Output of a DFT surrogate for possibly hypothetical materials (not calculations).

SnSrTeO₆ in P312, No. 149, N at the O position (NO) by ML-HSE06 (remark: further charges may be stable) => transition level ε(+1/0) measured from the VBM 1.22 eV
ruthenium (Ru) in P6₃/mmc, No. 194, single silver impurity atom by ML-r²SCAN => E_sol relative to the pure solute element 2.03 eV